These calculated values have been blurred a little, so none is exact

- monoclinic HfO2, Zr on Hf's site next to interstitial Li: approximate HSE06 binding energy (positive if they attract) (Zr_Hf(0) + Li_i(+1) → Zr_Hf–Li_i(+1)) -0.33 eV